Properties predicted by machine learning.

| crystal | symmetry | system | functional | remark | result |
|---|---|---|---|---|---|
| ScGaSi | P-62m, No. 189 | one gallium and one silicon atom with their lattice sites swapped, charge: 0 | ML-r2SCAN | - | swap energy ΔE_swap for two nearby atoms 0.4 eV |
| MgPd2Sr4 | I4/mmm | - | ML-r2SCAN | - | electron-phonon resistivity at 300 K 29 μΩ-cm |
| amorphous As76Ta24 oxynitride with 20% N | - | - | an ML model of a learned potential | - | mass density 4.9 g/cc |
| La3TiS2 | Immm | (010) surface | ML-r2SCAN | - | surface energy σ 0.7 J/m2 |
| Ge5Te3(10-12) surface | P-3m1, No. 164 | - | ML-r²SCAN+rVV10 | - | vacuum work function 4.5 eV |
| a-Nb0.9B0.1O2.4 on a Ge substrate | - | - | ML-r²SCAN with hybrid band edges | a learned potential made the glass; this method failed a lab check | conduction-edge offset (Nb0.9B0.1O2.4 relative to Ge) 1.0 eV |
| AgGa5Se8 | C2, No. 5 | - | ML-r2SCAN | - | hole effective mass 0.9 m₀ |
| GaP(100) covered by TiN(100), coincidence cell 2 | - | - | ML-r²SCAN+rVV10 with HSE06 band edges | this method failed a lab check | n-type Schottky barrier 1.2 eV |
| Cs3RbAu2Bi2 | Pm, No. 6 | - | ML-r²SCAN+rVV10 | - | shear modulus 7 GPa |
| Cu host with Mg solute at T = 600 K | - | - | ML-r2SCAN | - | GB segregation free energy -0.5 eV |
| amorphous (Ta2O5)0.399(ZnO)0.601 | - | - | ML-r2SCAN | a learned potential made the glass | low-frequency dielectric constant 17 |
| SrNb4O11(10-10) surface | P6322, No. 182 | from the bulk band edges | ML-r2SCAN | - | VBM depth below vacuum 7.3 eV |